# A fitted model's guesses for materials that may not exist (not simulated directly)

melt-quenched amorphous Si0.71O0.12H0.17 (1.941 g/cc) by ML-r²SCAN+rVV10 (remark: a learned potential made the glass) => Young's modulus E 66 GPa
melt-quenched amorphous silicon calcium oxynitride (Ca/(Si+Ca) = 0.26, N/(N+O) = 0.18) by ML-r²SCAN+rVV10 (remark: a learned potential made the glass) => Young's modulus E 87 GPa
a-Fe0.57Ti0.22B0.21 by ML-r²SCAN (remark: a learned potential made the glass; the modulus is about 15% above a fully relaxed glass's) => Young's modulus E 160 GPa
amorphous In61Sn39 oxide by ML-r²SCAN+rVV10 (remark: a learned potential made the glass) => Young's modulus E 115 GPa
amorphous B52Te33Ba15 oxynitride with 32% N by ML-r²SCAN+rVV10 (remark: a learned potential made the glass) => Young's modulus E 45.7 GPa
melt-quenched amorphous hafnium zirconium oxynitride (Zr/(Hf+Zr) = 0.27, N/(N+O) = 0.19) by ML-r²SCAN+rVV10 (remark: a learned potential made the glass) => Young's modulus E 155 GPa
melt-quenched amorphous Hf0.54Ti0.32Mg0.14O1.86 by ML-r²SCAN+rVV10 (remark: a learned potential made the glass) => Young's modulus E 138 GPa
melt-quenched amorphous Si0.67Zn0.25Ga0.08O1.71 by ML-r²SCAN+rVV10 (remark: a learned potential made the glass) => Young's modulus E 64 GPa
melt-quenched amorphous Ca0.55Fe0.11N0.34 (2.433 g/cc) by ML-r²SCAN+rVV10 (remark: a learned potential made the glass) => Young's modulus E 57 GPa
melt-quenched amorphous silicon aluminum barium oxynitride (Al/(Si+Al+Ba) = 0.38, Ba/(Si+Al+Ba) = 0.09, N/(N+O) = 0.1) by ML-r²SCAN+rVV10 (remark: a learned potential made the glass) => Young's modulus E 90 GPa
melt-quenched amorphous In0.4Al0.26W0.25Zn0.09O1.83 by ML-r²SCAN+rVV10 (remark: a learned potential made the glass) => Young's modulus E 88 GPa
melt-quenched amorphous In0.54Ga0.29Si0.17O1.58 by ML-r²SCAN+rVV10 (remark: a learned potential made the glass) => Young's modulus E 100 GPa
a-Zr0.56Hf0.28Ti0.08P0.08 by ML-r²SCAN (remark: a learned potential made the glass; the modulus is about 15% above a fully relaxed glass's) => Young's modulus E 84 GPa
melt-quenched amorphous W0.49Ge0.33As0.18 by ML-r²SCAN+rVV10 (remark: a learned potential made the glass) => Young's modulus E 121 GPa
melt-quenched amorphous aluminum strontium silicon oxynitride (Sr/(Al+Sr+Si) = 0.19, Si/(Al+Sr+Si) = 0.15, N/(N+O) = 0.42) by ML-r²SCAN+rVV10 (remark: a learned potential made the glass) => Young's modulus E 138 GPa
melt-quenched amorphous silicon aluminum oxynitride (Al/(Si+Al) = 0.18, N/(N+O) = 0.57) by ML-r²SCAN+rVV10 (remark: a learned potential made the glass) => Young's modulus E 183 GPa
amorphous Si81Zr13B6 oxide by ML-r²SCAN+rVV10 (remark: a learned potential made the glass) => Young's modulus E 62 GPa
a-Co0.82Sc0.1Zr0.08 by ML-r²SCAN (remark: a learned potential made the glass; the modulus is about 15% above a fully relaxed glass's) => Young's modulus E 130 GPa
melt-quenched amorphous phosphorus sodium oxynitride (Na/(P+Na) = 0.17, N/(N+O) = 0.38) by ML-r²SCAN+rVV10 (remark: a learned potential made the glass) => Young's modulus E 81 GPa
melt-quenched amorphous tungsten oxynitride (N/(N+O) = 0.25) by ML-r²SCAN+rVV10 (remark: a learned potential made the glass) => Young's modulus E 68 GPa
amorphous Bi72Zn18Al10 oxide by ML-r²SCAN+rVV10 (remark: a learned potential made the glass) => Young's modulus E 48.8 GPa
amorphous Ti70Ta30 oxide by ML-r²SCAN+rVV10 (remark: a learned potential made the glass) => Young's modulus E 110 GPa
amorphous Te51Al49 oxide by ML-r²SCAN+rVV10 (remark: a learned potential made the glass) => Young's modulus E 68 GPa
a-Fe0.74Ta0.05Si0.21 by ML-r²SCAN (remark: a learned potential made the glass; the modulus is about 15% above a fully relaxed glass's) => Young's modulus E 160 GPa